Estimated by a model fitted to DFT

Formula  Functional  Remark  Work of interfacial separation [J/m²]
Pnma SrY2O4(001) on F-43m CuI(110)  ML-estimated r²SCAN+rVV10  -  0.54
cubic Yb(111) on top of monoclinic LuNbO4(22-1)  ML-estimated r²SCAN+rVV10  this method failed a lab check: work of separation  1.71
Pca21 CoAsS(010) on P4mm BaTiO3(110)  ML-estimated r²SCAN+rVV10  -  1.06
Fm-3m Cu(110) on Pnma HfSi(210)  ML-estimated r²SCAN+rVV10  -  2.77
cubic V3Ge(100) on top of delafossite PtCoO2(11-20)  ML-estimated r²SCAN+rVV10  -  4.54
orthorhombic NiGe(001) on top of tetragonal MnO2(101)  ML-estimated r²SCAN+rVV10  this method failed a lab check: work of separation  1.84
full-Heusler Co2FeAl(110) on top of cubic LaB6(111)  ML-estimated r²SCAN+rVV10  -  2.58
hexagonal La(0001) on top of NiAs-type RhTe(10-10)  ML-estimated r²SCAN+rVV10  -  2.68